| Formula | Space group | Case | Theory | Remark | Result |
|---|---|---|---|---|---|
| interface of NaSbO$_3$ with SrHf$_x$Sn$_{1-x}$O$_3$ (x = 0.25), (001) orientation, at the in-plane lattice constant of AgTaO$_3$ | - | - | an ML model of a dielectric-dependent hybrid+SOC | this method failed a lab check | valence band discontinuity ΔE$_v$ (positive if higher in NaSbO$_3$) -0.2 eV |
| CsSc(VO$_4$)F | Pna2$_1$ | - | ML-HSEsol | - | E$_f$ -3.1 eV/atom |
| MnPtSO$_6$ | P$\bar{3}$1c | neutral $\mathrm{v_{O}}$, O-rich growth conditions | ML-r²SCAN+U | - | energy of formation 2.8 eV |
| Tl(10$\bar{1}$0) contact to single-layer MoSSe (S side down) | - | - | ML-r²SCAN+rVV10 with HSE06 band edges | this method failed a lab check | E$_c$ − E$_F$ at the interface 0.2 eV |
| PbSe(110)/Rb$_2$O(110) heterointerface | - | - | ML-r²SCAN+rVV10 with HSE06 band edges | - | valence band discontinuity ΔE$_v$ (positive if higher in PbSe) 0.6 eV |
| RbLa$_7$Sc$_4$Si$_4$As$_2$Se$_2$ | R$\bar{3}$m | - | ML-r²SCAN+rVV10 | - | bulk elastic modulus 54 GPa |
| Fe$_3$BiO(100) surface | Pm$\bar{3}$m | - | ML-r²SCAN+rVV10 | - | E$_{surf}$ 0.8 J/m^2 |
| Zn$_{26}$GeS$_{27}$(110) surface | F$\bar{4}$3m | - | ML-r²SCAN | - | E$_{surf}$ 0.5 J/m^2 |
| NaAgN$_4$O$_{12}$ | C2 | O vacancy migration, ion charge: 2, path: the easiest | ML-HSE06 on a learned potential's paths | - | migration barrier 0.6 eV |
| Cs2KV3Cr2OF21 | Pnma | - | ML-HSE | - | estimated energy band gap 3.1 eV |
| MnPt(001) deposited on CuInTe$_2$(001) | - | - | ML-r²SCAN+rVV10 | this method failed a lab check | work of separation per unit area 2.1 J/m^2 |
| BaAg$_2$In$_6$ | P4/mmm | - | ML-r²SCAN | - | bulk elastic modulus 46 GPa |
| Sr4P | Immm | - | ML-r²SCAN+rVV10, quasi-harmonic to first order | - | mean linear thermal expansion coefficient at 300 K from r2SCAN 17 ×10⁻⁶ K⁻¹ |
| Na$_5$In$_4$Si$_4$O$_{16}$F | I$\bar{4}$ | - | ML-HSE | - | high-frequency dielectric constant 2.8 |
| LuAgS$_2$ | I4$_1$/amd | $\mathrm{S_{Ag}}$ | ML-HSE | further charges may be stable | (0/−1) defect level above the top of the valence band 0.2 eV |
| interface of Al$_x$Ga$_{1-x}$Sb (x = 0.25) with InAs$_{1-x}$Sb$_x$ (x = 0.25), (001) orientation, at the in-plane lattice constant of GaSb | - | - | ML-HSE06+SOC | this method failed a lab check | conduction band discontinuity ΔE$_c$ (positive if higher in InAs$_{0.75}$Sb$_{0.25}$) -1.0 eV |
| amorphous Zr84Mg16 oxide | - | - | ML-r²SCAN | a learned potential made the glass | DC dielectric constant 23 |
| ordered Ba$_{0.25}$Ca$_{0.75}$O | Cmmm | - | ML-r²SCAN | without LO-TO splitting | top zone-centre optical mode 488 cm-1 |
| Gd$_2$Sc$_2$CoGeO$_9$ | Cm | - | ML-r²SCAN | - | m$_h$* 8 m0 |
| two-layer Hf$_5$P$_2$S$_4$ | - | - | ML-r²SCAN+rVV10 | this method failed a lab check | separation energy per unit area 0.39 J/m^2 |
| Rb$_2$Ge$_2$Se$_5$(001) surface | I$\bar{4}$2m | from the bulk band edges | ML-HSE | - | ionisation energy 5.6 eV |
| Mn$_3$Si$_3$O$_{10}$ | C2/c | - | ML-HSE | - | estimated energy band gap 2.9 eV |
| Hf4TlC2Bi3 | P-3m1 | (01-13) surface | ML-r²SCAN | - | E$_{surf}$ 0.6 J/m^2 |
| HgBeSi$_2$N$_4$ | I$\bar{4}$ | - | ML-r²SCAN | - | static dielectric constant 12 |
| Pd$_2$Al$_3$Si(100) surface | P4/nmm | - | ML-r²SCAN | - | E$_{surf}$ 1.3 J/m^2 |
| CoNi$_9$Rh$_2$ | P4/mmm | - | ML-HSE | - | estimated energy band gap 0.0 eV |
| Na2Bi2Te5Se2 | P21212 | - | ML-r²SCAN | - | bulk elastic modulus 19 GPa |
| Zr$_2$TaGe | P4/mmm | - | ML-r²SCAN | - | plasma frequency ω$_p$ 4.3 eV |
| MgFe$_2$Pt$_9$(212) surface | P4/mmm | - | ML-r²SCAN | - | E$_{surf}$ 2.0 J/m^2 |
| a-Te-Ga-Si-Sb (25 at.% Ga, 10 at.% Si and 4 at.% Sb, balance Te) | - | - | ML-r²SCAN+D3 | a learned potential made the glass | estimated E$_g$ excluding tail states 1.2 eV |
| Co$_2$B(110) surface | Cmcm | - | ML-r²SCAN | - | work function φ 4.6 eV |
| Y2Hf9Mn3Ge13 | P-3m1 | - | ML-r²SCAN | - | plasma frequency ω$_p$ 1.9 eV |